crystal  space group  case  method  ΔM$_{tot}$ per vacancy [Bohr magnetons]
Hf$_5$Si$_2$C$_3$  Cccm, orthorhombic  neutral silicon-site vacancy  ML-DFT (r2SCAN)  0.00
Rh$_2$ZnGa  Fm-3m, cubic  neutral gallium-site vacancy  ML-DFT (r2SCAN)  0.00
Ba$_2$HfZrO$_6$  Fm-3m, cubic  neutral oxygen-site vacancy  ML-DFT (r2SCAN)  0.00
MgScCrGa$_2$S$_7$  P1, triclinic  neutral sulfur-site vacancy  ML-r²SCANh  0.16
La$_2$Pt$_3$Au  Pmm2, orthorhombic  neutral lanthanum-site vacancy  ML-DFT (r2SCAN)  0.00
Ni$_3$WO$_6$  R3, rhombohedral  neutral nickel-site vacancy  ML-r²SCAN+U  0.22
Zn$_2$CuNiS$_4$  P-1, triclinic  neutral sulfur-site vacancy  ML-r²SCAN+rVV10  0.04
LaAuO$_3$  Pbcm, orthorhombic  neutral oxygen-site vacancy  ML-DFT (r2SCAN)  0.00
ordered In$_{0.4}$Al$_{0.6}$N  P6$_3$/mmc, hexagonal  neutral nitrogen-site vacancy  ML-DFT (r2SCAN)  0.01
ScZrC2  R-3m  neutral C vacancy  ML-DFT (PBEsol)  0.00
NaGaTeS  P4/nmm, tetragonal  neutral tellurium-site vacancy  ML-r²SCAN+rVV10  0.00
Ag$_3$Hg$_2$In$_3$Te$_8$  P-4, tetragonal  neutral tellurium-site vacancy  ML-r²SCAN+rVV10  0.00
H$_2$CrO$_4$  Pnma, orthorhombic  neutral oxygen-site vacancy  ML-DFT (r2SCAN)  0.84
CaNi$_3$V$_4$O$_{12}$  Im-3, cubic  neutral oxygen-site vacancy  ML-DFT (r2SCAN)  1.98
SrY$_3$N$_4$  P6$_3$/mmc, hexagonal  neutral nitrogen-site vacancy  ML-DFT (r2SCAN)  -0.04
Sc$_2$CrCu$_3$S$_3$N$_3$  I-4m2, tetragonal  neutral copper-site vacancy  ML-DFT (r2SCAN)  -0.01
NiMn(PO4)2  R3  neutral O vacancy  ML-DFT (r2SCAN)  1.69
Mn$_4$NbN$_5$  I4/mmm, tetragonal  neutral nitrogen-site vacancy  ML-DFT (r2SCAN)  0.15
ZrSn2O4  Pnma  neutral O vacancy  ML-DFT (r2SCAN)  0.00
Li$_4$Ca$_3$V$_3$O$_{12}$Cl  P-43n, cubic  neutral oxygen-site vacancy  ML-r²SCANh  0.00
Sr2YGaS5  Cmc21  neutral S vacancy  ML-DFT (r2SCAN)  0.00
Zr$_3$GeNbO$_6$(AsO$_4$)$_3$  Cm, monoclinic  neutral oxygen-site vacancy  ML-DFT (r2SCAN)  0.00
LaMnBi$_2$  P4/nmm, tetragonal  neutral manganese-site vacancy  ML-DFT (r2SCAN)  4.09
Hf$_3$NiPd$_2$  Cmcm, orthorhombic  neutral nickel-site vacancy  ML-DFT (r2SCAN)  0.00
Lu$_{12}$Si$_5$S$_{28}$  P1, triclinic  neutral sulfur-site vacancy  ML-DFT (r2SCAN)  0.00
HfAlCN  P3m1, trigonal  neutral nitrogen-site vacancy  ML-DFT (r2SCAN)  0.00
Cu3Fe4(PO4)6  P-1  neutral O vacancy  ML-r²SCAN+U  0.00
K$_6$Fe$_6$SnSi$_{17}$O$_{48}$  P1, triclinic  neutral oxygen-site vacancy  ML-r²SCAN+U  0.00
La$_3$Y$_3$Si$_4$Pd$_8$  C2/m, monoclinic  neutral lanthanum-site vacancy  ML-DFT (r2SCAN)  0.00
Al$_7$Te$_{10}$  R32, rhombohedral  neutral tellurium-site vacancy  ML-r²SCAN+rVV10  0.00
TiBeC$_2$  R-3m, rhombohedral  neutral carbon-site vacancy  ML-DFT (r2SCAN)  0.00
LiHf$_2$N$_3$  R-3m, rhombohedral  neutral nitrogen-site vacancy  ML-DFT (r2SCAN)  0.00